Neural-network predictions for possibly hypothetical materials.

* Sr12Al4Ag3Ir2 (Cm): ML-r2SCAN spin polarisation of current -7 %
* TiCO3 (R-3c): ML-r²SCAN+U highest longitudinal phonon frequency at gamma 1553 cm-1
* Zr3Al2Pt4 (P-6): ML-r2SCAN elastic constant (C12) 144 GPa
* Sc5IrAl2 (Pbam): ML-r2SCAN states at the Fermi level 0.675 per eV per atom
* VRh5Mo4 (P4/mmm): ML-r2SCAN resistivity times mean free path 7.4 ×10⁻¹⁶ Ω m²
* SnGe2O5 (P2_1/c): ML-r2SCAN mean sound speed 3.05 km/s
* MnGeTiSe4 (Cm): ML-r2SCAN Debye temperature of the mean phonon frequency 273 K
* AgAl4Si (C2/m): ML-r2SCAN interband ε2 (0.5 eV) 149
* NiAl2O4 (P-3m1): ML-r²SCAN+rVV10 lead of parallel spins over the best other order -15 meV per magnetic atom
* SrSnZrO5 (C2/c): ML-r2SCAN volume 14.6 Å³ per atom
* Na2WO4 (Fd-3m), H(i) defect: ML-r²SCAN, against HSE06's band edges defect's deepest level, from the nearer band edge 2.45 eV
* Ba2MgV2Si4O14 (P1), (1-20) surface, from the bulk band edges: ML-HSE06 electron affinity 2.62 eV
* Ca3Mg3As4 (C222_1): ML-r²SCAN+rVV10 elastic constant (C11) 98 GPa
* SbTe2Cl6 (P-1): ML-r²SCAN+rVV10 shifted to the HSE06 gap efficiency of an ideal solar cell 0.5 μm thick by direct absorption 27.9 %
* Ba5Sc9ZnIn9Cu3Pt6 (Amm2): ML-r2SCAN sunlight absorbed by an opaque piece 44.0 %
* SrIrZn3 (C2/m): ML-r2SCAN elastic constant (C44) 32.4 GPa